the Rh(110)–1L ZrS3 interface was studied in ML-r2SCAN+rVV10, where its Wad (unrelaxed) equals 3.5 J/m2.

the Pd(100)–1L PdSe2 interface was studied in ML-r2SCAN+rVV10, where its Wad (unrelaxed) equals 1.9 J/m2.

monolayer MoSe2 on Ag(100) was studied in ML-r2SCAN+rVV10, where its Wad (unrelaxed) equals 0.8 J/m2.

the Ag(100)–1L GeS interface was studied in ML-r2SCAN+rVV10, where its Wad (unrelaxed) equals 0.8 J/m2.